Machine-learning estimates, not calculations

compound	method	remark	work of separation W_sep [J m-2]
AgAlTe2(110)/ScNiSb(110) interface	ML-predicted r2SCAN+rVV10	-	1.6
NiAl(110)/Fe3O4(110) interface	ML-predicted r2SCAN+rVV10	-	2.5
Hf(0001) on top of YB-terminated aluminium diboride-type YB2(11−21)	ML-predicted r2SCAN+rVV10	this method has passed no lab check, and failed one on pairs that react	3.7
Ca(001) on top of rock salt-type NbC(110)	ML-predicted r2SCAN+rVV10	this method has passed no lab check, and failed one on pairs that react	2.8
ThSe(100)/HfSi(110) interface	ML-predicted r2SCAN+rVV10	-	1.7
Sr(0001)/LiPb(11-20) interface	ML-predicted r2SCAN+rVV10	-	1.2
PdTe2(0001)/Bi(0001) interface	ML-predicted r2SCAN+rVV10	-	0.5
Ti2AlN(0001)/In2Ge2O7(110) interface	ML-predicted r2SCAN+rVV10	this method failed a lab check: work of separation	4.3
Fm-3m CoSi2(111) on Pm-3n V3Si(111)	ML-predicted r2SCAN+rVV10	-	5.1
FePt(001)/AuSn(10-10) interface	ML-predicted r2SCAN+rVV10	-	2.8
WC(10-11)/YMg(100) interface	ML-predicted r2SCAN+rVV10	-	3.7
Al(111)/InF3(11-20) interface	ML-predicted r2SCAN+rVV10	this method failed a lab check: work of separation	1.5
IrP3(100)/orthorhombic BaTiO3(100) interface	ML-predicted r2SCAN+rVV10	-	1.1
Mg(0001)/LaGa2(10-11) interface	ML-predicted r2SCAN+rVV10	-	1.5
InGaP2(100) [zincblende (110)]/Si(110) interface	ML-predicted r2SCAN+rVV10	-	2.8
SrZnF4(101)/Ag2BaS2(10-11) interface	ML-predicted r2SCAN+rVV10	-	0.8
TmIn3(111)/Pt(111) interface	ML-predicted r2SCAN+rVV10	-	3.7
HfIr3(100)/monoclinic Al2O3(100) interface	ML-predicted r2SCAN+rVV10	this method failed a lab check: work of separation	1.8
Pm-3m PrHg(110) on R-3 BaSnF6(11-20)	ML-predicted r2SCAN+rVV10	this method failed a lab check: work of separation	1.5
CdCl2(0001)/MgGeO3(11-1) interface	ML-predicted r2SCAN+rVV10	-	0.3
Ti5Se4(110)/SnO(001) interface	ML-predicted r2SCAN+rVV10	this method failed a lab check: work of separation	0.4
Fm-3m La(111) on Fm-3m KBr(100)	ML-predicted r2SCAN+rVV10	this method failed a lab check: work of separation	0.4
Fd-3m LaPt2(111) on P6/mmm YSi2(10-10)	ML-predicted r2SCAN+rVV10	-	2.8
P63/mmc PtSb(10-10) on Pm-3m NbIr3(100)	ML-predicted r2SCAN+rVV10	-	3.1
PdAs2(110)/BaNb7O9(001) interface	ML-predicted r2SCAN+rVV10	-	0.9
Pd4S(100)/V6C5(0001) interface	ML-predicted r2SCAN+rVV10	-	4.5
Ni(111)/TiB2(0001) interface	ML-predicted r2SCAN+rVV10	-	5.7
BaWO4(001)/BaSnO3(110) interface	ML-predicted r2SCAN+rVV10	-	1
Nb3B2(110)/Pd16S7(110) interface	ML-predicted r2SCAN+rVV10	-	4.3
P63/mmc Ru(10-11) on Pm-3m LuMg(111)	ML-predicted r2SCAN+rVV10	-	4
GdNbO4(010)/SrZn2P2(0001) interface	ML-predicted r2SCAN+rVV10	-	0.7
Ta2Se3(10-1)/TiB(001) interface	ML-predicted r2SCAN+rVV10	-	1.6